Neural-network predictions for known or invented materials (not first-principles results):

With ML-r2SCAN meta-GGA, we obtain for Co₂Dy₃Ge₃ [Cmcm, no. 63] an inverse volume compressibility of 97 GPa.
With ML-r2SCAN+rVV10, we obtain for CdSe4 [P3121] a volume of 26.5 Å³ per atom.
With ML-r2SCAN meta-GGA, we obtain for AgGeP₇Si₂ [P2₁/m, no. 11] a modulus of elasticity of 83 GPa.
With ML-r2SCAN+rVV10, we obtain for AlCuS₄ [P-1, no. 2] an atomisation energy per atom of 3.89 eV per atom.
With ML-r2SCAN meta-GGA, we obtain for Ba2Au3GaMg4 [P-4m2] a Poisson's coefficient ν of 0.370.
Calculations on Ti8O13 [C2/m] with ML-r2SCAN meta-GGA yield a largest frequency gap in the phonon band structure of 7 cm^-1.
With ML-r2SCAN+rVV10 and r2SCAN, we obtain for MoS₄Se₂W₂ [P-6m2, no. 187] a largest ωLO among the polar modes of 447 cm^-1.
With ML-r2SCAN meta-GGA, we obtain for Sc₃Se₂ [R-3m, no. 166] an inverse volume compressibility of 75 GPa.
Calculations on BaSe₅Zn₄ [C2/m, no. 12] with ML-r2SCAN+rVV10 yield an ωLO,max at Γ of 262 cm^-1.
Calculations on RhScTa [C2/m, no. 12] with ML-r2SCAN meta-GGA yield an imaginary part of the interband dielectric function at 1.5 eV of 29.8.
With ML-r2SCAN meta-GGA, we obtain for Mg2CuGa [P4/mmm] a g(EF) of 0.305 per eV per atom.
With ML-r2SCAN meta-GGA, we obtain for Ca2Au3Ga [Pmm2] a calculated density of 9.1 g/cm^3.